The following values are all machine-learning estimates of the named functional's results, rather than calculations or measurements. Some random noise has been added.

In ML-HSE06, the Eb for neutral pair from neutral constituents (positive if bound) associated with the iron–oxygen complex (Fe_i–O_i) in diamond cubic silicon (Fd-3m, no. 227) is 0.2 eV.
ML-r2SCAN predicts the interfacial segregation energy (energy at the preferred interface site, taking the semiconductor interior as zero) for VH$_{2}$ (relaxed from COD 1538936) on Si(100) with substitutional Sn on the Si site at the interface (remark: an idealized interface) to be about -0.3 eV.
Within ML-r2SCAN, the minimum segregation energy (interface minus semiconductor interior, at the most favourable site) for a single Ag interstitial at the interface that SiGe(110) forms with Al (fcc) (remark: an idealized interface) comes to -1.2 eV.
Property: E_bind (isolated defects minus complex) for neutral defects; system: the (F_Ge + Cu_i) complex in zinc-blende Si0.5Ge0.5 (F-43m, No. 216, chemically ordered alloy); ML-HSE06 value: 2.5 eV.
The ML-r2SCAN result for the segregation energy (dopant energy at the best interface site minus that inside the semiconductor) of one Co atom in an interstitial position at the Sc$_{5}$Si$_{3}$/Si(111) interface (remark: an idealized interface) is -2.35 eV.
Within ML-HSE06, the pairing energy (neutral defects, > 0 is attractive) for the Li(Si)–La(Si) pair in silicon-I comes to 3.59 eV.
The predicted binding energy (positive if they attract) (between neutral defects) for a complex of a substitutional Cl impurity and a substitutional Y impurity in silicon (Si), using ML-HSE06, is 3.25 eV.
Here the interface segregation energy (referenced to the dopant inside the semiconductor, negative if the best interface site attracts it) for the Nb_i defect sitting between the RhO$_{2}$ film and the SiGe(100) surface (remark: an idealized interface) is given by ML-r2SCAN as -3.3 eV.
For the work of separation of the Sb(0001)/rutile-type TiO$_{2}$(110) interface after the addition of 1.17 ML of O (remark: not checked against measurements), ML-r2SCAN yields about 1.09 J m-2.
This section concerns the (V_{S}–Zn_{i}) defect complex in cubic ZnS, whose Eb (energy released on pairing) for neutral defects in ML-HSE06 is 2.57 eV.
With the ML-r2SCAN functional, the best-site segregation energy (interface minus semiconductor interior) for one Li atom in an interstitial position at the interface of a-Ta$_{0.8}$B$_{0.2}$O$_{2.3}$ on Si$_{3}$Ge(001) (remark: an idealized interface; a learned potential made the glass) works out to -2.7 eV.
Method: ML-HSE06; property: association energy for neutral defects (positive means attraction); structure: Sn<sub>Si</sub>–Pd<sub>i</sub> in diamond cubic elemental silicon; value: about 0.2 eV.
For a system consisting of the F-W pair (F_N–W_i) in cubic BN (F-43m), the ML-HSE06 complex binding energy (neutral pair from neutral constituents, isolated defects minus complex) is about 2.73 eV.
The short answer is that the ML-HSE06 total neutral-cluster binding energy for the vacancy-dopant cluster SbPV in α-Ge is 3.08 eV.
The table lists the ML-HSE06 capture energy (drop in energy on adding one neutral interstitial to the neutral cluster) for the defect in Si-I made by adding an extra Ru atom between lattice sites to the Al4V cluster as 2.16 eV.
Question: For the nitrogen-palladium pair (NO–PdY) in C-type yttrium oxide, what is the binding energy (positive if they attract) (between neutral defects) in ML-HSE06? Answer: 1.4 eV.
